Estimates for ideal, clean interfaces

When 3C-Ag(111) deposited on hexagonal Pd2Ge(10-10) is calculated with ML-estimated r²SCAN+rVV10, the work of separation W_sep is 2.32 J/m².
We ran ML-estimated r²SCAN+rVV10 on rhombohedral LaAlO3(10-14) deposited on trigonal Si3N4(10-10) and found that its work of separation W_sep is 3.04 J/m².
When hexagonal TaS2(0001) deposited on AlB2-type YbSi2(10-11) is calculated with ML-estimated r²SCAN+rVV10, the work of separation W_sep is 1.13 J/m².
We ran ML-estimated r²SCAN+rVV10 on tetragonal CuAl2(110) deposited on Fe2P-type Pd2Si(11-21) and found that its work of separation W_sep is 2.63 J/m².
When cubic Ca3SnO(110) deposited on trigonal SiO2(10-11) is calculated with ML-estimated r²SCAN+rVV10, the work of separation W_sep is 2.78 J/m².
We ran ML-estimated r²SCAN+rVV10 on a film of Cd(0001) on InTaO4(−111) (wolframite structure) (remark: this method failed a lab check: a work of adhesion's change between two substrates) and found that its work of separation W_sep is 0.59 J/m².
When tetragonal CuAl2(110) deposited on B2 ThTe(111) is calculated with ML-estimated r²SCAN+rVV10, the work of separation W_sep is 2.31 J/m².
When rhombohedral CuGaO2(01-12) deposited on monoclinic BaBiO3(111) is calculated with ML-estimated r²SCAN+rVV10, the work of separation W_sep is 1.09 J/m².
When P63/mmc Tc(0001) on I41/amd Sn(100) is calculated with ML-estimated r²SCAN+rVV10, the work of separation W_sep is 2.86 J/m².
When Ca(001) on MoB(112) (α-MoB structure) is calculated with ML-estimated r²SCAN+rVV10 (remark: this method has passed no lab check, and failed one on pairs that react), the work of separation W_sep is 2.41 J/m².
When Pnma Co2Si(001) on I-42d SiO2(001) is calculated with ML-estimated r²SCAN+rVV10 (remark: this method failed a lab check: work of separation), the work of separation W_sep is 1.86 J/m².
We ran ML-estimated r²SCAN+rVV10 on cubic YPt3(100) deposited on orthorhombic Bi2GeO5(110) (remark: this method failed a lab check: work of separation) and found that its work of separation W_sep is 2.08 J/m².
We ran ML-estimated r²SCAN+rVV10 on CsCl-type TiRe(110) deposited on trigonal CaMg2As2(0001) (remark: this method failed a lab check: work of separation) and found that its work of separation W_sep is 1.79 J/m².
We ran ML-estimated r²SCAN+rVV10 on full-Heusler Co2MnGe(110) deposited on monoclinic TiO(201) and found that its work of separation W_sep is 2.86 J/m².
When tetragonal Ta2Ni(211) deposited on matlockite-type BaHCl(001) is calculated with ML-estimated r²SCAN+rVV10 (remark: this method failed a lab check: work of separation), the work of separation W_sep is 0.8 J/m².
We ran ML-estimated r²SCAN+rVV10 on orthorhombic Ir2Si(001) deposited on inverse perovskite Ti3InN(111) and found that its work of separation W_sep is 4.59 J/m².